formula; space group; case; functional; lattice thermal diffusivity (D_lat) [mm²/s]
Au1 Ca1 Sb1 Sr1; F4̄3m, cubic; at T = 300 K; ML-r²SCAN+rVV10; 0.55
Ag2 Ca1 Mg1 Te6 Y2; P1̄, triclinic; at T = 300 K; ML-r²SCAN+rVV10; 0.55
CaSiWO6; P312; at 300 K; ML-r²SCAN; 2.58
RbMgBr3; P63/mmc; at 300 K; ML-r²SCAN+rVV10; 0.63
BaBiO(BO3); P2/m; at 300 K; ML-r²SCAN; 0.92
Er1 Ga1 O3; Pnma, orthorhombic; at T = 300 K; ML-r²SCAN+U; 2.18
B4 Fr2 O9 Si1; C2, monoclinic; at T = 300 K; ML-r²SCAN+U; 0.82
PbHf7O16; P1; at 300 K; ML-r²SCAN; 1.67
Be1 Se2 Zn1; Cm, monoclinic; at T = 300 K; ML-r²SCAN; 9.4
Hf7 O8 Pu1 S8; P2₁, monoclinic; at T = 300 K; ML-r²SCAN; 1.73
Be3 Cd1 S16 Se4 Sn16; R3m, rhombohedral; at T = 300 K; ML-r²SCAN+rVV10; 0.68
Sr2LaAlS5; Cmc21; at 300 K; ML-r²SCAN+rVV10; 1.20
As4 Nb2 O18 Sr3; P1̄, triclinic; at T = 300 K; ML-r²SCAN; 0.55
C1 F7 Y1; P3̄, trigonal; at T = 300 K; ML-r²SCAN; 0.51
Li3Ga4AgS8; Pmc21; at 300 K; ML-r²SCAN; 1.84
B2 Be1 N4 Si1; Pc, monoclinic; at T = 300 K; ML-r²SCAN; 57
As4 Ba3 Ga2; Imma, orthorhombic; at T = 300 K; ML-r²SCAN+rVV10; 0.90
Ba2Al2O5; Pnma; at 300 K; ML-r²SCAN; 1.05
SrCu2GeS4; P3121; at 300 K; ML-r²SCAN+rVV10; 0.87
Cu1 La4 Mn1 S8; F4̄3m, cubic; at T = 300 K; ML-r²SCAN; 1.16
Li4 Mg1 S5 Zn2; P4̄m2, tetragonal; at T = 300 K; ML-r²SCAN+rVV10; 4.7
Ba5 Mn1 O6; C2/m, monoclinic; at T = 300 K; ML-r²SCAN+U; 0.64
Ca1 Co2 F6; P3̄1m, trigonal; at T = 300 K; ML-r²SCAN+U; 2.19
Mn1 O5 Sr2 Y1; P4/nmm, tetragonal; at T = 300 K; ML-r²SCAN+U; 0.99